Approximate values: calculated results with some random noise added.

Going by approximate r2SCAN+rVV10 with HSE06 band edges, the E_v(AlInP2) - E_v(HfGeTe4) for AlInP2(100) [zincblende (110)]/HfGeTe4(010) should be about -0.7 eV.
Modelling P substituting for Si in atomic layer 1 of the interface between amorphous Ti0.50(Si,Ge)0.50 and Si0.5Ge0.5 (site 3, coordinated by 4 Ti and 2 Si, sample 6) with approximate r2SCAN (VASP, unrelaxed, k points: 4), one finds that the energy of segregation from the bulk is -1.5 eV.
What does approximate HSE06 give for the bulk-to-interface segregation energy ΔE_seg (In0.5Ga0.5P bulk reference) of Mn_Al, Mn_Ga or Mn_In at the In0.5Al0.5P/In0.5Ga0.5P(001) interface (1.55×10¹⁴ cm⁻²)? about -0.09 eV.
For the (+2/+1) double donor level above the valence band for Ge on Zr's site next to La on Zr's site in monoclinic ZrO2 (P21/c) (remark: the host may rearrange around Ge_Zr–La_Zr(+1)), the approximate HSE06 value is 0.28 eV.
The table lists the approximate HSE06 complex binding energy (neutral pair from neutral constituents, isolated defects minus complex) for the Mn-N pair (Mn_Ga–N_i) in GaN (gallium nitride) as about 1.59 eV.
For crystalline WZrN2/a-HfO2 (remark: a learned potential made the glass), the approximate r2SCAN unrelaxed W_sep is 1.8 J/m^2.
The complex binding energy (C_N^{+3} + Fe_Ga^{0} → (C_N-Fe_Ga)^{+3}, isolated defects minus complex) that approximate HSE06 assigns to the C-Fe pair (CN–FeGa) in GaN (gallium nitride) (remark: C_N–Fe_Ga(+3) has rearranged away from the named sites; the host may rearrange around C_N(+3)) is 1.70 eV.
As for the Ga-Sn pair (GaAs–SnGa) in GaAs (gallium arsenide) (remark: Ga_As–Sn_Ga(+1) can rearrange into a lower defect), the complex binding energy (Ga_As^{0} + Sn_Ga^{+1} → (Ga_As-Sn_Ga)^{+1}, isolated defects minus complex) with approximate HSE06 comes out at about 0.3 eV.
In the approximate r2SCAN description of the Zr-Na pair (Zr_Si–Na_i) in low quartz (silica) (remark: the host may rearrange around Zr_Si–Na_i(-1)), the (+1/-1) transition level above the valence band is about 5.35 eV.
